# Values estimated by a neural network (not calculations)

compound	symmetry	case	functional	remark	result
Na3PO3Se	R3c	(11-20) surface	ML-r2SCAN	-	VBM depth below vacuum 4.35 eV
junction between BaxPb1−xHfO3 (x = 0.5) and AgSbO3 grown on PbSnO3(001)	-	-	an ML model of a dielectric-dependent hybrid with spin–orbit coupling	this method failed a lab check	CBO (AgSbO3 relative to Ba0.5Pb0.5HfO3) -3.11 eV
Fe(110) on Si-ended La2SiO5(010) (X1 oxyorthosilicate structure)	-	-	ML-r2SCAN+rVV10 with HSE06 band edges	-	Ec − EF at the interface 2.02 eV
BaClF5	P-1	-	ML-PBE0	-	high-frequency dielectric constant 2.28